Calculated results with some random noise added

| compound | symmetry | case | theory | remark | result |
|---|---|---|---|---|---|
| monoclinic HfO2 | P21/c | nearest-neighbor pair of Ta substituting for Hf and Si substituting for Hf | approximate HSE06 | some electrons of Si_Hf–Ta_Hf(-2) may be the host's own; some electrons of Si_Hf(-2) may be the host's own | binding energy (positive if they attract) (Si_Hf(-2) + Ta_Hf(0) → Si_Hf–Ta_Hf(-2)) 0.14 eV |
| zircon-type HfSiO4 | - | B on the Si sublattice next to the O monovacancy | approximate HSE06 | - | binding energy (positive if they attract) (B_Si(-1) + v_O(+2) → B_Si–v_O(+1)) 2.77 eV |
| 4H-SiC | P63mc | complex of sulfur in place of one carbon atom and sulfur substituting for carbon | approximate HSE06 | - | binding energy of the pair in charge state 0 -0.02 eV |
| α-Al2O3 | - | Zn_Al-V_Al pair | approximate HSE06 | Zn_Al–v_Al(0) can rearrange into a lower defect; Zn_Al–v_Al can rearrange into a lower defect; the host may rearrange around v_Al(+1); v_Al can rearrange into a lower defect | defect-pair binding energy for Zn_Al(-1) + v_Al(+1) → Zn_Al–v_Al(0) 0.64 eV |
| B1 MgO | - | Ti-on-Mg substitution and the V_O defect on neighbouring sites | approximate HSE06 | Ti_Mg–v_O(+4) may not be converged | binding energy (positive if they attract) (Ti_Mg(+2) + v_O(+2) → Ti_Mg–v_O(+4)) -2.2 eV |
| wurtzite ZnO | P63mc | Ag in place of one Zn atom paired with substitutional Na on the Zn sublattice | approximate HSE06 | a level of Na_Zn may be missing | binding energy (positive if they attract) (between neutral defects) 0.69 eV |
| 2H-MoS2 | P63/mmc | F occupying one S site and Se at a site normally held by S on neighbouring sites | approximate HSE06 | F_S–Se_S(0) has its parts in two layers | fixed-charge binding energy for F_S(0) + Se_S(0) → F_S–Se_S(0) 0.11 eV |
| wurtzite GaN | - | S on N's site next to interstitial H | approximate HSE06 | - | binding energy at E_F = the conduction band's bottom 0.99 eV |